Predictions of a model fitted to DFT for real and hypothetical materials (not first-principles results).

* monoclinic C₈H₆O₄ (P2₁/c): ML-r²SCAN IIR of the strongest band 1802 km/mol
* CdZnTeSe (Cc): ML-r2SCAN+rVV10 and r2SCAN IIR of the strongest band 135 km/mol
* orthorhombic Ba₂ZnSbAs (Cmc2₁): ML-r2SCAN+rVV10 and r2SCAN IIR of the strongest band 280 km/mol
* monoclinic Li₂Fe₆O₉F₂ (Cc): ML-r²SCAN IIR of the strongest band 2340 km/mol
* tetragonal LaUO₂Cl₂ (P4mm): ML-r2SCAN+U and HSE06 IIR of the strongest band 2196 km/mol
* rhombohedral Tl₃ZnCd₂As₃S₃ (R3m): ML-r²SCAN IIR of the strongest band 1042 km/mol
* orthorhombic ZnRu₂Xe₅F₂₂ (Fmmm): ML-r2SCAN and HSE06 IIR of the strongest band 1707 km/mol
* BaErCuS3 (Cmcm): ML-r²SCAN IIR of the strongest band 736 km/mol